Output of a DFT surrogate for materials that may not exist (not calculations).

Task: estimate the ML-DFT (r2SCAN) result for AuPdTa₃ [I4mm, No. 107].
Answer: predicted band gap 0.00 eV

Task: estimate the ML-DFT (r2SCAN) result for Th₃Y₂P₄ [P4̄m2, No. 115].
Answer: predicted band gap 0.00 eV

Q: What does ML-DFT (r2SCAN) give for PrZn6Al6 [Immm] (remark: 4f levels left out)?
A: The predicted band gap is 0.00 eV.

Q: What does ML-DFT (r2SCAN) give for GaCa₅ [Cmmm, No. 65]?
A: The predicted band gap is 0.00 eV.

Task: estimate the ML-r2SCAN+rVV10 result for AgBeGaSe3 [Cm].
Answer: predicted band gap 1.10 eV

Q: What does ML-r2SCAN+rVV10 give for Bi₂₄RuGa₁₅Ag₁₆Se₈ [P1, No. 1]?
A: The predicted band gap is 0.00 eV.

Task: estimate the ML-DFT (r2SCAN) result for SnIr₂Ca₂ [C2/c, No. 15].
Answer: predicted band gap 0.00 eV

Task: estimate the ML-DFT (r2SCAN) result for VHf₂Na₃Se₆ [C2/m, No. 12].
Answer: predicted band gap 0.00 eV

Task: estimate the ML-r2SCAN+rVV10 result for ZnMgHf₂Ge [P6̄2c, No. 190].
Answer: predicted band gap 0.00 eV

Task: estimate the ML-DFT (r2SCAN) result for Sm₂CaS₂F₄ [I4/mmm, No. 139] (remark: 4f levels left out).
Answer: predicted band gap 1.95 eV

Q: What does ML-DFT (r2SCAN) give for Co₄CuDy [P6₃mc, No. 186] (remark: 4f levels left out)?
A: The predicted band gap is 0.00 eV.

Task: estimate the ML-DFT (r2SCAN) result for Ca2AsPd3Sb4 [R-3].
Answer: predicted band gap 0.00 eV

Task: estimate the ML-DFT (r2SCAN) result for Co₅Ta₃ [Cmmm, No. 65].
Answer: predicted band gap 0.00 eV

Q: What does ML-DFT (r2SCAN) give for Fe₄Cr₄Al₄Tm [P1̄, No. 2] (remark: 4f levels left out)?
A: The predicted band gap is 0.00 eV.

Q: What does ML-DFT (r2SCAN) give for Sr2AgGa3Ge4 [I4mm]?
A: The predicted band gap is 0.00 eV.

Task: estimate the ML-r2SCAN+rVV10 result for GaN₂H₅F₂ [Aem2, No. 39].
Answer: predicted band gap 4.96 eV